Fm-3m HfN(100) on I4/mmm K2MgH4(001) | ML-r²SCAN+rVV10 (remark: this method failed a lab check) | ideal work of separation (W_sep): 0.5 J/m²
monolayer MoS2 on Pd(111) | ML-r²SCAN+rVV10 | work of separation without relaxation: 1.5 J/m²
interface of In0.5Ga0.5As0.8125P0.1875 with Al0.1875In0.8125P, strained to GaAs (001) | ML-HSE06 + SOC (remark: this method failed a lab check) | conduction band offset of In0.8125Al0.1875P with respect to In0.5Ga0.5As0.8125P0.1875: 0.4 eV
triclinic Ca1 Mg1 Se4 Zn2 (010) (#1) | ML-r²SCAN+rVV10 | surface energy: 0.5 J/m²
tetragonal Ag1 Ba1 F1 S1 (001) (#129), from the bulk band edges | ML-r²SCAN | ionisation energy: 5.2 eV
K3Mo2Cl9 (P63/mmc) | ML-r²SCAN+U+rVV10 | K0: 18 GPa
Rb2TlInSe4 (I-42m), (101) surface | ML-r²SCAN | ionisation energy: 4.8 eV
rhombohedral Mo2 Nb1 Ti2 (#166) | ML-HSE06 | estimated band gap Eg: 0.0 eV
CaO2 (C2/c) | ML-HSEsol | ΔEf: -2.1 eV per atom
monoclinic C1 Pt3 Te1 (#10), neutral C-site vacancy (V_C), C-rich | ML-r²SCAN | energy of formation: 0.5 eV
Y6H6Br9Cl2F (P-1) | ML-r²SCAN+rVV10 | hole effective mass: 4 m_e
1L-GaSe supported on PdBi2 | ML-r²SCAN+rVV10 | work of separation without relaxation: 0.3 J/m²
orthorhombic Ba2 Mg3 Sn5 (110) (#72) | ML-r²SCAN | E_vac − EF: 3.5 eV
monoclinic As1 Mg1 Tl1 (010) (#11) | ML-r²SCAN | ionisation energy: 4.1 eV
InAlN2 (I-42d), Al and In on each other's sites, charge: 0 | ML-r²SCAN | swap energy ΔE_swap for two nearby atoms: 0.8 eV
triclinic Hf13 S24 (#2) | ML-r²SCAN+rVV10 | intraband plasma frequency: 1.9 eV